Machine-learning estimates for real and hypothetical materials.

Formula; Symmetry; Case; Method; Remark; Result
La6AgSi2; Immm; -; ML-DFT-r2SCAN; -; bulk elastic modulus 41.5 GPa
HfCo2Ag2; P-4m2; (115) slab; ML-RPBE; -; adsorption energy of atomic carbon at the GGA-RPBE level 2.17 eV
CaSc2(SeO3)4; P-1; -; ML-DFT-HSE06; -; predicted E_gap 5.62 eV
a-Al2O3-Y2O3-SiO2-Sc2O3 (molar ratio 38.1:28:30.5:3.4); -; -; an ML model of a learned potential; -; mass per unit volume 3.69 g/cm3
Y2Sc2Bi2SO8; R3c; -; ML-DFT-HSE06; -; ε∞ 4.91
Fe2Ru9Si5; P2/m; (110) slab; ML-RPBE; -; adsorption energy of atomic oxygen at the GGA-RPBE level -0.18 eV
TlScHfSe4; Pnma; neodymium-for-scandium substitution, in the growth that favours it most; ML-r²SCAN with HSE06 band edges; further charges may be stable; formation energy ΔEf with the Fermi level at the center of the bandgap 0.53 eV
Nb2OF8; P2/c; (010) slab; ML-r²SCAN+rVV10; -; surface formation energy 0.17 J m⁻²
BaZnSiO4; P63; -; ML-DFT-HSE06; -; ε∞ 2.88
H16C18N13O5; P21/c; -; ML-r²SCAN+U+rVV10; -; formation enthalpy -0.07 eV/atom
Ba2Cr2Ti4O13; C2/m; -; ML-r²SCAN+U; -; bulk elastic modulus 137 GPa
LaAl0.75Sc0.25O3/PbHfO3 on LaAl0.75Sc0.25O3(001); -; -; an ML model of a dielectric-dependent hybrid + SOC; this method failed a lab check; conduction band discontinuity ΔEc (positive if higher in the second layer) -1.89 eV
β-AlIn0.5Ga0.5O3/β-Al1.25In0.5Ga0.25O3 on β-Al0.25In0.25Ga1.5O3(−201); -; -; an ML model of a dielectric-dependent hybrid + SOC; this method failed a lab check; valence band discontinuity ΔEv (positive if higher in the first layer) 0.13 eV
a-Te43Se40Ge9Sb8; -; -; ML-r²SCAN+rVV10; a learned potential made the glass; density (d) 5.13 g/cm3
HfCa2H; C2; -; ML-DFT-r2SCAN; -; predicted E_gap 0.00 eV
β-Al1.5In0.5O3/β-Al0.75Ga1.25O3 heterojunction on β-In0.5Ga1.5O3(001); -; -; an ML model of a dielectric-dependent hybrid + SOC; this method failed a lab check; conduction band discontinuity ΔEc (positive if higher in the second layer) -0.30 eV
Li2BiSbS4; C2; -; ML-DFT-r2SCAN; -; ε∞ 9.3
ordered Mg0.25Hg0.5Cd0.25Te; I-42m; indium-for-mercury substitution, in the growth that favours it most; ML-r²SCAN+rVV10 with HSE06 band edges; further charges may be stable; formation energy ΔEf with the Fermi level at the center of the bandgap -0.09 eV
Ni53Ta47 amorphous alloy; -; -; ML-DFT-r2SCAN; a learned potential made the glass; density (d) 13.80 g/cm3
ReRu3Si4; Im-3m; -; ML-DFT-r2SCAN; -; bulk elastic modulus 290 GPa
InAs0.1875P0.8125/In0.625Al0.25Ga0.125P heterojunction on GaSb(001); -; -; ML-HSE06 + SOC; this method failed a lab check; conduction band discontinuity ΔEc (positive if higher in the second layer) 0.35 eV
Sc9AlIn2Te6; Pmn21; -; ML-DFT-r2SCAN; -; predicted E_gap 0.00 eV
ZnHfN2; Pna21; (210) slab; ML-r²SCAN+rVV10; -; surface formation energy 2.01 J m⁻²
TiBN2; C2/c; -; ML-r²SCAN, quasi-harmonic to first order; -; r2SCAN-calculated average linear thermal expansivity at T = 300 K 5.6 ×10⁻⁶ K⁻¹